the MgS0.875Se0.125–AlAs0.6875P0.3125 heterointerface, (001) orientation, at the in-plane lattice constant of AlAs0.3125P0.6875 was studied in ML-HSE06 + spin-orbit coupling (remark: this method failed a lab check), where its conduction band offset ΔEc (positive if lower in MgS0.875Se0.125) equals -0.3 eV.
Within ML-HSE06 + spin-orbit coupling, the Al0.75Ga0.25N–Mg0.375Zn0.625O heterointerface, (10−10) orientation, at the in-plane lattice constant of ZnO (remark: this method failed a lab check) is found to have a conduction band offset ΔEc (positive if lower in Al0.75Ga0.25N) of -0.6 eV.
the In0.625Ga0.375As0.6875P0.3125–In0.25Al0.75As heterointerface, (001) orientation, at the in-plane lattice constant of In0.4375Al0.5625As0.5P0.5 was studied in ML-HSE06 + spin-orbit coupling (remark: this method failed a lab check), where its conduction band offset ΔEc (positive if lower in In0.625Ga0.375As0.6875P0.3125) equals 0.7 eV.
In0.3125Ga0.6875As/In0.25Ga0.75P on InAs(001) was studied in ML-HSE06 + spin-orbit coupling (remark: this method failed a lab check), where its conduction band offset ΔEc (positive if lower in In0.3125Ga0.6875As) equals 0.4 eV.
MgSe0.875Te0.125/Al0.125Ga0.875As0.5625Sb0.4375 on InP(001) was studied in ML-HSE06 + spin-orbit coupling (remark: this method failed a lab check), where its conduction band offset ΔEc (positive if lower in MgSe0.875Te0.125) equals -0.4 eV.
Within ML-HSE06 + spin-orbit coupling, the GaAs0.5Sb0.5–InAs heterointerface, (110) orientation, at the in-plane lattice constant of InAs0.025P0.975 (remark: this method failed a lab check) is found to have a conduction band offset ΔEc (positive if lower in GaAs0.5Sb0.5) of -0.5 eV.
the MgS0.4375Se0.5Te0.0625–CdS heterointerface, (001) orientation, at the in-plane lattice constant of GaP0.125Sb0.875 was studied in ML-HSE06 + spin-orbit coupling (remark: this method failed a lab check), where its conduction band offset ΔEc (positive if lower in MgS0.4375Se0.5Te0.0625) equals -1.3 eV.
Within ML-HSE06 + spin-orbit coupling, InAs/In0.6875Al0.3125As0.875Sb0.125 on InP(001) (remark: this method failed a lab check) is found to have a conduction band offset ΔEc (positive if lower in InAs) of 0.4 eV.
Within ML-HSE06 + spin-orbit coupling, the In0.875Al0.125P–Zn0.8125Cd0.1875S0.1875Se0.8125 heterointerface, (001) orientation, at the in-plane lattice constant of Zn0.75Cd0.25Se (remark: this method failed a lab check) is found to have a conduction band offset ΔEc (positive if lower in In0.875Al0.125P) of 0.0 eV.
MgSe0.125Te0.875/Zn0.1875Cd0.4375Mg0.375Te on MgSe0.375Te0.625(001) was studied in ML-HSE06 + spin-orbit coupling (remark: this method failed a lab check), where its conduction band offset ΔEc (positive if lower in MgSe0.125Te0.875) equals -0.5 eV.
Within ML-HSE06 + spin-orbit coupling, the In0.5625Al0.4375P–Al0.4375Ga0.5625As0.4375Sb0.5625 heterointerface, (001) orientation, at the in-plane lattice constant of GaSb (remark: this method failed a lab check) is found to have a conduction band offset ΔEc (positive if lower in In0.5625Al0.4375P) of 0.2 eV.
Within ML-HSE06 + spin-orbit coupling, the In0.6875Al0.3125P–In0.5625Ga0.4375As0.375Sb0.625 heterointerface, (001) orientation, at the in-plane lattice constant of GaSb (remark: this method failed a lab check) is found to have a conduction band offset ΔEc (positive if lower in In0.6875Al0.3125P) of -0.3 eV.